# Output of a DFT surrogate for possibly hypothetical materials (not simulated directly)

[ML-r²SCAN] InTaP2O12S (No. 9): density of states effective mass for electrons = 6.0 m_e
[ML-r²SCAN] AuIr5Sc6 (No. 148): ΔH_f (incl. SOC) = -1.02 eV per atom
[ML-r²SCAN] Mo3Nb3Ba6CO9 (No. 74): ω_max = 796 cm⁻¹
[ML-r2SCAN+rVV10 shifted to the HSE06 gap] Mg2GeSiAs4 (No. 13): long-wavelength limit of the optical refractive index n_∞ = 3.10
[ML-r²SCAN] Cs2GeO3 (No. 36): n_max − n_min = 0.051
[ML-r²SCAN] ZnFe7H2Pd2 (No. 143): C44 = 54.9 GPa
[ML-r²SCAN] Ag6Mn5Mg (No. 65): ΔH_f (incl. SOC) = 0.01 eV per atom
[ML-r²SCAN] Be2Si3Ge3W2O5 (C2): F_vib(298 K) = 46 meV/atom
[ML-r²SCAN] In4Pd5Zn (P4/mmm): inverse volume compressibility = 137 GPa
[ML-r²SCAN] Pt2PdFe3 (No. 123): density ρ = 13.4 g/cm^3
[ML-r2SCAN+U and HSE06] Ca2ZrO3 (P-3m1): I_IR of the strongest band = 2039 km/mol
[ML-r2SCAN+rVV10] InCrS3 (Cmc21): F_vib(200 K) = 23.7 meV/atom